Machine-learning estimates for known or invented materials (not calculations):

When ScZrGe4 in C2/m is calculated with ML-r2SCAN, the cohesive energy is 4.7 eV/atom. When Ti63Bi in Fmm2 is calculated with ML-r2SCAN, the cohesive energy is 4.6 eV/atom. When TiCsF5 in #71 is calculated with ML-r2SCAN, the cohesive energy is 5.0 eV/atom. We ran ML-r2SCAN on NaSrLaH6 in #174 and found that its cohesive energy is 2.9 eV/atom. When Cr3Zr6Hg4B16 in #12 is calculated with ML-r2SCAN, the cohesive energy is 5.7 eV/atom. We ran ML-r2SCAN on Ca2Pt3Ge5 in #72 and found that its cohesive energy is 4.8 eV/atom. When HfZr3C2 in P4332 is calculated with ML-r2SCAN, the cohesive energy is 7.2 eV/atom. When CaMnScF7 in P21212 is calculated with ML-r2SCAN, the cohesive energy is 5.4 eV/atom. When SrAg6In2 in #123 is calculated with ML-r2SCAN, the cohesive energy is 2.8 eV/atom. When BeHgW2O6F4 in #2 is calculated with ML-r2SCAN, the cohesive energy is 5.3 eV/atom. We ran ML-r2SCAN on Ni4Pb2ON in #164 and found that its cohesive energy is 4.1 eV/atom. When YHo3Tm3MgBe8Si8 in P1 is calculated with ML-r2SCAN, the cohesive energy is 4.7 eV/atom.